Approximate values: calculated results with some random noise added.

Using approximate r2SCAN+rVV10, we find that the separation work for a film of BaTiF6(10-10) [R-3m] on CdSe(11-20) [P63mc] is 0.15 J m-2.
Here the (6+/5+) transition level above the valence band for H_i-N_O in monoclinic ZrO2 (remark: N_O–H_i(+6) may not be converged; N_O–H_i(+5) may not be converged) is given by approximate r2SCAN as about -0.2 eV.
The table lists the approximate HSE06 + spin-orbit coupling segregation energy relative to the bulk for Ga for Si in plane 4 (site 1, with 2 Ge and 2 Si as neighbours) at a contact of amorphous Ti0.50(Si,Ge)0.50 on Si0.5Ge0.5, sample 14 as about -0.4 eV.
The energy change on moving the impurity from the main interface site to the As site in the bulk of In0.5Ga0.5As obtained with approximate HSE06 for Bi_As at the In0.5Al0.5As/In0.5Ga0.5As(001) interface (1.44×10¹⁴ atoms/cm²) is 0.0 eV.
If approximate HSE06 is used for N_i-Nb_Hf in baddeleyite-type HfO2 (remark: Nb_Hf–N_i can rearrange into a lower defect), the resulting metastable (0/-) acceptor level below the conduction band is 1.63 eV.
[approximate dielectric-dependent hybrid + spin-orbit coupling] The valence band discontinuity ΔEv (positive if higher in K0.5Na0.5TaO3) for the Na0.5K0.5TaO3/LaSc0.5Ga0.5O3 interface, pseudomorphic on K0.5Na0.5TaO3(001) is about -0.16 eV.
The short answer is that the approximate r2SCAN+rVV10 with HSE06 band edges valence band discontinuity ΔEv (positive if higher in PtSTe) for ZrSe2 on PtSTe (remark: unreliable, as it has next to no gap; this method failed a lab check: barrier for holes) is about 0.6 eV.
In the approximate r2SCAN+rVV10 with HSE06 band edges description of a bilayer with SnSe2 on top of CdPSe3 (remark: this method failed a lab check: barrier for holes), the valence band discontinuity ΔEv (positive if higher in CdPSe3) is 0.5 eV.
The value we adopt for the approximate r2SCAN migration barrier along [0 0 1] of Cr diffusing interstitially in β-Ga2O3 (triply positive, unpaired electrons: 3) (remark: In r2SCAN a form with the displaced host atom further from the guest, or the host further rearranged, lies up to 0.3 eV below the lowest compact form; By the program's test, r2SCAN's top is a crossing of two electronic states, and not a smooth saddle) is about 1.27 eV.
The approximate r2SCAN+rVV10 with HSE06 band edges number for the valence band discontinuity ΔEv (positive if higher in LaOI) of a bilayer with BN on top of LaOI (remark: this method failed a lab check: barrier for holes) is -0.39 eV.
If you need the E_bind for neutral defects (isolated defects minus complex) for P_Si-N_O in zircon-type HfSiO4, approximate HSE06 gives 4.8 eV.
With approximate HSE06 + spin-orbit coupling, the valence band discontinuity ΔEv (positive if higher in InAs) for the InAs/InP0.3125As0.6875 interface, pseudomorphic on InAs0.6875P0.3125(001) is about 0.23 eV.
The value we adopt for the approximate r2SCAN+rVV10 with HSE06 band edges valence band discontinuity ΔEv (positive if higher in SrZrO3) of Pnma SrZrO3(010) on Fm-3m CrN(100) is -3.6 eV.
For an interstitial fluorine impurity at the film-substrate interface of GaP on Si(001) (1.69×10¹⁴ atoms/cm²), we find the approximate HSE06 energy of an interstitial in bulk GaP relative to the main interface site to be 0.63 eV.
What does approximate r2SCAN give for the free energy of grain boundary segregation of Mo in Ru at 900 K? about -0.1 eV.
Question: For substitutional Fe on the Al, Ga or In site at the In0.5Al0.5As/In0.5Ga0.5As(001) heterointerface (1.44×10¹⁴ atoms/cm²), what is the segregation energy E_seg from the In0.5Al0.5As interior in approximate HSE06? Answer: 0.0 eV.
Applied to Sr on La's site next to interstitial H in rhombohedral LaAlO3 (R-3c), approximate HSE06 gives the E_bind for neutral defects (isolated defects minus complex) as about 5.1 eV.
For the valence band discontinuity ΔEv (positive if higher in As2Te3) for YInO3(10-10) [P63cm] with an As2Te3(201) [C2/m] overlayer, the approximate r2SCAN+rVV10 with HSE06 band edges value is about 1.6 eV.
